## amorphous Hf77Lu23 oxide
ML-r2SCAN+rVV10 results
remark: a learned potential made the glass
formation energy: -3.75 eV atom⁻¹

## Li2MgSiTe2Se2 (space group C2)
ML-r2SCAN+rVV10 results
electron effective mass m*: 0.53 mₑ

## a-Ta0.5Dy0.5O1.71N0.19/4H-SiC
ML-r2SCAN with hybrid band edges results
remark: a learned potential made the glass; this method failed a lab check; 4f levels left out
CBM of Ta0.5Dy0.5O1.71N0.19 relative to 4H-SiC: 0.08 eV

## AgCuGaBS4 (space group P2/m)
ML-r2SCAN+rVV10 results
valence-band hole effective mass: 1.34 mₑ